Learned estimates of DFT results

ML-r²SCAN with HSE06's shift run on a-Y0.57Hf0.43O1.715 (remark: a learned potential made the glass; this method failed a lab check) finished: predicted Eg (Tauc) = 5.5 eV
ML-r2SCAN run on SrB2O2(OH)4 in Pmm2, No. 25 finished: valence-band hole effective mass = 5 mₑ
ML-r²SCAN+rVV10 run on NiAl(110) on a Ti-ended PbTiO3(100) substrate (remark: this method failed a lab check) finished: separation work = 1.3 J m⁻²
ML-r2SCAN run on Zr3Si8Ag3PdPt in P3m1, No. 156 finished: mean linear CTE at 300 K = 10 ppm/K
ML-r²SCANh run on ScSb7(PO4)8 in Cm, No. 8 finished: εs = 16
ML-r²SCAN+rVV10 run on a-Al0.09Ge0.08Te0.25Se0.58 (remark: a learned potential made the glass) finished: density = 4.6 g cm⁻³
ML-r²SCAN+U and HSE06 run on AlVAsN6 in P4_2nm, No. 102 finished: εs = 31
ML-r2SCAN run on Ce8CoGa3 in P63mc finished: ΔEf = -0.3 eV per atom
ML-PBEsol run on NiMn2Se4 in Fd-3m, No. 227 finished: resistivity ρ at 300 K = 68 μΩ cm
ML-r2SCAN run on Ba4IrAsO8 in Cmmm, No. 65, at 300 K finished: lattice thermal conductivity κl in the absence of isotopic disorder = 3 W/m-K
ML-r²SCAN with HSE06 band edges run on MoSiO5 in P2_1, No. 4, Si vacancy (VSi) (remark: further charges may be stable) finished: (+/0) defect level above the top of the valence band = 1.8 eV
ML-r²SCAN and r²SCAN+rVV10 run on CsY2Ag3Te5 in Cmcm finished: high-frequency dielectric constant = 8
ML-r2SCAN run on Ti2NbGe2C2 in I422, No. 97 finished: predicted energy gap = 0.0 eV
ML-r²SCAN with HSE06's shift run on a-Hf0.67Lu0.27Si0.06O1.865 (remark: a learned potential made the glass; this method failed a lab check) finished: predicted Eg (Tauc) = 5.6 eV
ML-r²SCAN, quasi-harmonic to first order run on Th3ScVB12N4 in R-3m, No. 166 finished: average linear CTE at 300 K (r2SCAN) = 6 ppm/K
ML-RPBE run on CoO in Pm-3m, No. 221, (100) slab finished: RPBE ΔE_ads(*N) = 1.6 eV